# Estimates from a network trained on simulations for known or invented materials (not calculations)

Calculations on Si at infinite dilution in face-centered cubic silver with ML-DFT (r2SCAN) yield an impurity solution energy relative to its pure element of 0.88 eV.
Calculations on BaNiSb<sub>2</sub> (I4/mmm) with ML-r2SCAN+rVV10 yield a plasma frequency of 3.80 eV.
Calculations on B<sub>2</sub>NP (P-4m2) (temperature: 300) with ML-r2SCAN+rVV10 yield an isotropic average of the lattice thermal conductivity tensor at room temperature without isotopic disorder (phonon Boltzmann equation, r2SCAN meta-GGA) of 311 W/(m K).
Calculations on Al<sub>3</sub>MgSc<sub>2</sub> (Fmmm) with ML-DFT (r2SCAN) yield a G of 60 GPa.
Calculations on glassy 45In<sub>2</sub>O<sub>3</sub>–45SnO<sub>2</sub>–10.1B<sub>2</sub>O<sub>3</sub> (mol%) with ML-r2SCAN with HSE06's shift (remark: a learned potential made the glass; this method failed a lab check) yield a predicted optical gap E<sub>opt</sub> from Tauc extrapolation of 2.36 eV.
With ML-r2SCAN and PBEsol+U, we obtain for SnCuS2 (P21/c) a static dielectric constant of 29.2.
Calculations on P63/mmc Ru(10-10) on Fm-3m Na2Se(111) with ML-r2SCAN+rVV10 (remark: this method failed a lab check) yield a work of separation W<sub>sep</sub> of 0.95 J/m².
Calculations on nickel monosilicide (NiSi) (P6/mmm) with ML-DFT (r2SCAN) yield a plasma frequency of 5.58 eV.